These calculated values have been blurred a little, so none is exact

Calculations on Si replacing a Hf atom next to substitutional Y on the Hf sublattice in HfO2 (Pca21) with approximate HSE06 (remark: the host may rearrange around Si_Hf–Y_Hf(+1)) yield a pair binding energy at total charge +1 of 0.35 eV.